A dilute W impurity in fcc silver was studied in ML-DFT-r2SCAN, where its solution enthalpy referenced to the pure solute element equals 3.40 eV.

Within ML-r2SCAN+rVV10, a film of TiGe2(111) on TiSi(001) (remark: this method failed a lab check) is found to have a work of separation of 2.28 J m⁻².

NbGe2 on BeTe(001) was studied in ML-r2SCAN with HSE06 band edges (remark: this method failed a lab check), where its electron barrier height equals 1.85 eV.

Within ML-r2SCAN+rVV10, BiTi6Se13Cl (001) [P1] is found to have a surface energy of 0.13 J m⁻².

C on Se's site in Ge2SeO [P21/m] was studied in ML-r2SCAN+rVV10 with HSE06 band edges (remark: further charges may be stable), where its transition level ε(0/1-) measured from the VBM equals 0.36 eV.

Cr7N (213) [I4/mmm] was studied in ML-RPBE, where its carbon adsorption energy calculated with the RPBE functional equals 0.61 eV.

Within ML-DFT-r2SCAN, NiV2S4 [C2/m] is found to have a ΔEf of -1.01 eV atom⁻¹.

KBaSc(BO3)2 [R3m] was studied in ML-DFT-HSE06, where its estimated bandgap equals 5.46 eV.

Si3As [P-3m1] was studied in ML-r2SCAN+rVV10 (remark: without LO-TO splitting), where its top zone-centre optical mode equals 526 1/cm.

LaCd(111) on top of BaTe3(100) was studied in ML-r2SCAN+rVV10 with HSE06 band edges (remark: this method failed a lab check), where its electron barrier height equals 0.63 eV.

Within ML-r2SCAN on a learned potential's paths, interstitial Ag diffusion in silver bismuth tungstate [C2/m] (ion charge: 1, path: the easiest) is found to have a migration energy ΔEm of 0.93 eV.

Within ML-r2SCAN+D3, a-Se0.77As0.14Si0.09 (remark: a learned potential made the glass) is found to have an estimated bandgap energy with band tails omitted of 1.75 eV.